Estimates, from a fitted model

# ML-estimated thermal conductivity [W m⁻¹ K⁻¹]; ML-estimated average atomic volume [Å³]
KYH2C2SO9: 1.53 12.36
Nd4AlSbS9: 0.75 23.0
AgGdTi2O6 [R-3c, No. 167]: 1.64 11.58
Pd0.02Pt0.98O2: 55 10.89
KIn2AgSe4: 0.72 29.0
HfNiPb: 5.8 19.45
Sr2NdPO6: 1.78 13.80
RhVSe3: 2.41 18.99